* Ge(001) covered by ZrH: ML-r²SCAN with HSE06 band edges (remark: this method failed a lab check) φBn 0.5 eV